Machine-learning estimates, not calculations

According to surrogate HSE06, an interstitial Mn atom immediately neighbouring interstitial K in monoclinic HfO2 has a binding energy (positive if they attract) (K_i(0) + Mn_i(-1) → K_i–Mn_i(-1)) of 0.59 eV. According to ML-estimated HSE06, C substituting for O directly beside one Fe atom in an interstitial position in α-Al2O3 (remark: shallow levels aren't counted) has a 0/-1 thermodynamic level (from VBM) of 5.7 eV. At the surrogate HSE06 level, Mg on Si's site next to Zn on C's site in 4H-SiC (remark: shallow levels aren't counted) shows a transition level above valence band (0/-1) of 1.31 eV.